Properties predicted by machine learning for materials that may not exist (not calculations).

We ran ML-r2SCAN on Sc₅Ag₃ (P4/mmm, tetragonal) and found that its average interband contribution to Im(ε) in the 800–2500 nm range is 30.7. When TaSi₂(0001) on top of Cr₂O₃(101̄1), lattice match 2 is calculated with ML-r²SCAN+rVV10, the shortest interatomic distance across the interface is 1.81 Å. We ran ML-r²SCAN+rVV10 shifted to the HSE06 gap on Hg₂ZnTe₂S (Cmc2₁, orthorhombic) and found that its predicted absorption edge offset above E_g is 0.085 eV. We ran ML-r2SCAN on LaCd₂ZnN (Cmcm, orthorhombic) and found that its ε_2 at 1.5 eV excluding the intraband (Drude) term is 14.7. When Ac2Pt2O7 (Fd-3m) is calculated with ML-r2SCAN, the binding energy of the hole polaron is 90 meV. We ran ML-r2SCAN on VPd (P4/mmm) and found that its ε_2 at 1.25 eV excluding the intraband (Drude) term is 37.6. When AlGaN₂(100) [wurtzite (11-20)] on top of MgF₂(101), lattice match 2 is calculated with ML-r²SCAN+rVV10, the shortest interatomic distance across the interface is 1.80 Å. We ran ML-r²SCAN+rVV10 with HSE06 band edges on the AgTaF₆(001)/trigonal La₂O₃(0001) heterojunction, lattice match 2 and found that its barrier height for electrons going from the substrate to the film is -1.73 eV.